Machine-learning estimates, not calculations

## monoclinic HfO2, Al on Hf's site next to interstitial N
surrogate HSE06 results
remark: shallow levels aren't counted
ε(0/-2) − E_V: 3.07 eV